Estimates from a network trained on simulations for known or invented materials (not simulated directly):

Q: What does ML-r2SCAN+rVV10 give for the point defect V$_\text{Co}^{×}$ in InCoTe$_{5}$IrPd (P4/mmm) (Co-rich limit)?
A: The defect formation energy is 0.43 eV.

Task: estimate the ML-HSE06 result for RaCeV2O8 (I-4m2).
Answer: predicted band gap E$_{g}$ 3.30 eV

Q: What does ML-r2SCAN give for Sc$_{3}$MgGeC (P$\bar{6}$2m)?
A: The predicted band gap E$_{g}$ is 0.00 eV.

Task: estimate the ML-HSE06 result for Sc$_{2}$H$_{3}$Cu$_{2}$O$_{5}$P (P2$_{1}$/c).
Answer: predicted band gap E$_{g}$ 3.28 eV

Q: What does ML-HSE06 give for GaAlO$_{5}$ (P4mm)?
A: The high-frequency relative permittivity is 2.75.

Q: What does ML-HSE06 give for AgCa3GaAs2S2 (P2/m)?
A: The predicted band gap E$_{g}$ is 0.93 eV.

Q: What does an ML model of a dielectric-dependent hybrid+SOC give for LaAl0.75Sc0.25O3/AgTa0.5Nb0.5O3 on Sr0.5Pb0.5Ti0.75Ge0.25O3(001) (remark: this method failed a lab check)?
A: The conduction band offset E$_{c}$(AgTa$_{0.5}$Nb$_{0.5}$O$_{3}$) − E$_{c}$(LaAl$_{0.75}$Sc$_{0.25}$O$_{3}$) is -2.66 eV.

Q: What does ML-r2SCAN+rVV10 with HSE06 band edges give for a film of Cu(111) on YPO$_{4}$(100) (zircon structure)?
A: The barrier height Φ$_{Bn}$ is 3.64 eV.

Task: estimate the ML-r2SCAN+rVV10 result for Ga$_{0.23}$Ni$_{0.08}$Se$_{0.2}$S$_{0.49}$ glass (remark: a learned potential made the glass).
Answer: ρ 3.58 g/cm³

Task: estimate the ML-HSE06 with spin-orbit coupling where it matters, averaged at 300 K, over all directions result for MgCd2ZnTe4 (I-4).
Answer: average hole effective mass (HSE06) 0.60 m0

Task: estimate the ML-r2SCAN+rVV10 result for Cr at infinite dilution in elemental phosphorus (P) (Cmce).
Answer: solution energy relative to the elemental solute 0.57 eV

Q: What does ML-r2SCAN give for the (010) surface of Na2AlTe3 (Cc)?
A: The VBM depth below vacuum is 4.81 eV.

Q: What does ML-GW (G₀W₀@r2SCAN) give for La$_{4}$Ca$_{3}$O$_{9}$ (R$\bar{3}$m)?
A: The predicted band gap E$_{g}$ is 5.49 eV.

Q: What does ML-r2SCAN+U give for Co$_{3}$VTi$_{2}$O$_{11}$ (C2)?
A: The m$_{h}$ is 5.1 m0.

Task: estimate the ML-HSE06 result for Pb$_{4}$CuTe$_{2}$O$_{14}$H$_{6}$ (P$\bar{1}$).
Answer: predicted band gap E$_{g}$ 3.61 eV

Q: What does ML-r2SCAN give for Hf6Ga12CoIr6Pt9 (Pnma)?
A: The formation energy per atom is -0.84 eV atom⁻¹.